Estimates, from a fitted model

For each compound: ML-estimated Debye temperature [kelvins]; ML-estimated volume per atom [Å³]; ML-estimated bulk modulus K [GPa]; ML-estimated formation energy [eV/atom]
Ba2Gd(NiO2)4: 382 12.88 124 -2.2
LuP5Ni (P4/mmm, #123): 437 16.34 113 -0.64
Nb0.4Mo0.6B2: 779 8.66 289 -0.53
I4/mmm BaCo2Sb2: 246 22.9 56 -0.46
Cmmm Sr2Cu4BiO8: 339 13.10 105 -1.5
W4Re2S8: 256 17.75 90 -0.70
ScPd0.9Zn0.1Si: 391 16.48 133 -1.0
Al0.95Sn0.05: 410 17.32 75 -0.04
Lu3Be2V5O19: 429 12.24 124 -2.9
BaLa2NiO5: 333 15.13 110 -3.0
Lu3NbCr19SiGe18: 458 14.60 127 -0.28
P6/mmm Nb0.31Mo0.69Ti2: 296 16.83 140 -0.08
RbZrAgTe3: 145 31.5 26.6 -0.9
NaIr2Te3.84S0.16: 161 25.0 58 -0.43
Nb2.65Ru0.35Ir: 340 16.57 255 -0.34
BiH: 124 19.36 29.5 0.15
ZrV2Se6: 208 21.6 43.4 -1.0
TaNbMoO3: 428 12.02 227 -2.1
EuCo4Sb12: 274 22.7 90 -0.27
Ti2.37Ni2Sn0.63: 362 14.74 152 -0.45
LaCo2B2C: 492 11.78 174 -0.44
Zr3Re2Si3: 404 16.53 183 -0.8
R-3m NaLaO2: 379 16.02 77 -3.0
Mo0.3Ti0.7: 311 16.57 141 -0.08